Surrogate-model predictions

1. PdGe(101) grown on Cr(111): ML-estimated r²SCAN+rVV10 work of separation 3.7 J/m²
2. Zr(0001) on a ζ-Fe2N-type Mo2C(110) substrate: ML-estimated r²SCAN+rVV10 (remark: this method has passed no lab check, and failed one on pairs that react) work of separation 4.8 J/m²
3. P63/mmc Ti2AlN(0001) on Fm-3m TiN(100): ML-estimated r²SCAN+rVV10 work of separation 3.2 J/m²
4. LaTe(100) grown on ScPtSb(110): ML-estimated r²SCAN+rVV10 (remark: this method failed a lab check: work of separation) work of separation 1.3 J/m²
5. NbO(100) grown on Y2Si2O7(110): ML-estimated r²SCAN+rVV10 (remark: this method failed a lab check: work of separation) work of separation 1.5 J/m²
6. Im-3m Cr(111) on Fm-3m Pb(110): ML-estimated r²SCAN+rVV10 work of separation 2.4 J/m²
7. CoSi2(110) grown on RbPrSe2(10-14): ML-estimated r²SCAN+rVV10 (remark: this method failed a lab check: work of separation) work of separation 0.9 J/m²
8. ErSb(100) grown on hexagonal CdS(10-10): ML-estimated r²SCAN+rVV10 (remark: this method failed a lab check: work of separation) work of separation 0.8 J/m²
9. R-3m RbSmS2(10-11) on R-3m RbErS2(10-11): ML-estimated r²SCAN+rVV10 work of separation 1.1 J/m²
10. Hf2S(10-10) grown on MoB(001): ML-estimated r²SCAN+rVV10 work of separation 3.2 J/m²
11. P21/m NbSe3(001) on Fd-3m Si(111): ML-estimated r²SCAN+rVV10 (remark: this method failed a lab check: work of separation) work of separation 1.8 J/m²
12. SiTe2(0001) grown on Rb2CaH4(001): ML-estimated r²SCAN+rVV10 (remark: this method failed a lab check: work of separation) work of separation 0.2 J/m²
13. MnIr(112) grown on RbCl(110): ML-estimated r²SCAN+rVV10 (remark: this method failed a lab check: work of separation) work of separation 0.7 J/m²
14. Li(110) on a δ-MoN-type MoN(10−11) substrate: ML-estimated r²SCAN+rVV10 (remark: this method has passed no lab check, and failed one on pairs that react) work of separation 2.6 J/m²
15. NdGa2(0001) grown on CaMg2Bi2(0001): ML-estimated r²SCAN+rVV10 (remark: this method failed a lab check: work of separation) work of separation 1.4 J/m²
16. Fm-3m RbF(100) on P-4m2 InGaP2(100) [zincblende (110)]: ML-estimated r²SCAN+rVV10 work of separation 0.4 J/m²